{"formula": "I222 Ag2BaSnS4(010) on Pa-3 SrN2O6(111)", "xc": "ML-r2SCAN+rVV10", "remark": "this method failed a lab check", "work of separation [J/m²]": 0.32}
{"formula": "ThMg5Te3O4", "sg": "C2/c", "xc": "ML-r2SCAN and r2SCAN+rVV10", "static dielectric constant": 16.7}
{"formula": "perovskite LaRhO3(100) on top of orthorhombic TlI(010)", "xc": "ML-r2SCAN+rVV10", "remark": "this method failed a lab check", "work of separation [J/m²]": 0.84}
{"formula": "trigonal PtSe2(0001) on top of rhombohedral La4Ti3O12(01-12)", "xc": "ML-r2SCAN+rVV10 with HSE06 band edges", "remark": "this method failed a lab check", "electron barrier [eV]": 3.38}